ThZn2Si2 (space group I4/mmm) was studied in ML-r2SCAN, where its absorptive part ε_2 of the interband dielectric function averaged from 800 to 2500 nm equals 37.
Within ML-r2SCAN, TaInAl₂ (space group R3̄, rhombohedral) is found to have an absorptive part ε_2 of the interband dielectric function averaged from 800 to 2500 nm of 20.
BaLa2Se3 (space group Immm) was studied in ML-r2SCAN+rVV10, where its absorptive part ε_2 of the interband dielectric function averaged from 800 to 2500 nm equals 4.
Within ML-r2SCAN+rVV10, BiRu₂O₅ (space group P2₁/c, monoclinic) is found to have an absorptive part ε_2 of the interband dielectric function averaged from 800 to 2500 nm of 17.
Tm2Pd3In (space group P-3m1) was studied in ML-r2SCAN, where its absorptive part ε_2 of the interband dielectric function averaged from 800 to 2500 nm equals 40.
Within ML-r2SCAN, Ba₃Pd₂In₉ (space group Immm, orthorhombic) is found to have an absorptive part ε_2 of the interband dielectric function averaged from 800 to 2500 nm of 39.
Within ML-r2SCAN, La2NiZnGe4 (space group Amm2) is found to have an absorptive part ε_2 of the interband dielectric function averaged from 800 to 2500 nm of 39.
Within ML-r2SCAN, AgPd7S (space group C2) is found to have an absorptive part ε_2 of the interband dielectric function averaged from 800 to 2500 nm of 50.